Surrogate-model predictions for known or invented materials

Formula, Theory, Remark, Formation energy [eV per atom]
a-Ge0.34As0.07Te0.59, ML-r2SCAN+D3, a learned potential made the glass, 0.1
"a-SiLaOxNy (Si:La = 93:7, O:N = 84:16)", ML-r2SCAN, a learned potential made the glass, -2.6
amorphous As12S71Te17, ML-r2SCAN+D3, a learned potential made the glass, 0.1
amorphous Ge19Sb13Se24S44, ML-r2SCAN+D3, a learned potential made the glass, -0.2